Task: estimate the ML-r²SCAN+rVV10 result for K2LuIn2Cu2SCl9 (P2_1/m, no. 11).
Answer: hole effective mass m_p* 4.7 m₀

Task: estimate the ML-r²SCAN+rVV10 result for Tl2Ge2S5 (C2/c, no. 15).
Answer: hole effective mass m_p* 1.52 m₀

Q: What does ML-r²SCAN give for ordered Hf0.25Ti0.75MgO3 (P2_1/c, no. 14)?
A: The hole effective mass m_p* is 3.3 m₀.

Q: What does ML-r²SCAN give for Li2NpZrN4 (P2/m)?
A: The hole effective mass m_p* is 2.53 m₀.

Q: What does ML-r²SCAN+rVV10 give for Li2CaMgAg2S4 (P-42c)?
A: The hole effective mass m_p* is 0.84 m₀.

Q: What does ML-r²SCAN give for Li3RhN2 (P2_1/c, no. 14)?
A: The hole effective mass m_p* is 1.39 m₀.

Q: What does ML-HSE06 with spin-orbit coupling where it matters, averaged at 300 K, over all directions give for AgAuIn2S4 (P2/m)?
A: The direction-averaged hole mass from HSE06 is 0.49 m₀.

Task: estimate the ML-r²SCAN+U result for FeSbO3 (Pnma, no. 62).
Answer: hole effective mass m_p* 1.39 m₀

Task: estimate the ML-r²SCAN+rVV10 result for ZnGa2GeN4 (P-31c, no. 163).
Answer: hole effective mass m_p* 1.38 m₀

Q: What does ML-r²SCAN+rVV10 give for LiAg3ZrTe4 (P-43m, no. 215)?
A: The hole effective mass m_p* is 0.65 m₀.

Task: estimate the ML-r²SCAN+U result for LaCrF6 (R-3m, no. 166).
Answer: hole effective mass m_p* 13.8 m₀

Q: What does ML-r²SCAN give for Ac2HoSc3Br2O8 (P1)?
A: The hole effective mass m_p* is 2.31 m₀.

Q: What does ML-r²SCAN+rVV10 give for Rb2HfAs2S6 (P-3, no. 147)?
A: The hole effective mass m_p* is 1.68 m₀.

Q: What does ML-r²SCAN give for LiMgCr3VO8 (R3m, no. 160)?
A: The hole effective mass m_p* is 9.5 m₀.

Q: What does ML-r²SCAN+rVV10 give for NiSnSCl2 (Cmcm, no. 63)?
A: The hole effective mass m_p* is 1.11 m₀.

Q: What does ML-r²SCAN+rVV10 give for Ca2BiI (R-3m, no. 166)?
A: The hole effective mass m_p* is 0.77 m₀.

Q: What does ML-r²SCAN give for Sr3Al3Si2SbO14 (P321, no. 150)?
A: The hole effective mass m_p* is 5.9 m₀.

Task: estimate the ML-r²SCAN result for CsAlSi16 (Fd-3m, no. 227).
Answer: hole effective mass m_p* 0.46 m₀

Q: What does ML-r²SCAN+rVV10 give for CsKSiAsH4 (Pmmn, no. 59)?
A: The hole effective mass m_p* is 1.30 m₀.

Q: What does ML-r²SCAN+rVV10 give for K2TaSBr5 (I4mm, no. 107)?
A: The hole effective mass m_p* is 1.43 m₀.

Q: What does ML-r²SCAN give for Ba12Cd2Ni4Te3W3O36 (P-3m1, no. 164)?
A: The hole effective mass m_p* is 4.1 m₀.

Task: estimate the ML-r²SCAN result for Cs2S2O7 (I-43m, no. 217).
Answer: hole effective mass m_p* 24.6 m₀

Q: What does ML-r²SCAN give for Ba2WO2N2 (Pnma, no. 62)?
A: The hole effective mass m_p* is 3.01 m₀.

Task: estimate the ML-r²SCAN+D4, without spin-orbit coupling, averaged at 300 K, over all directions result for Ge6Te2SeS3 (P2_1/m, no. 11).
Answer: average effective mass of holes 0.314 m₀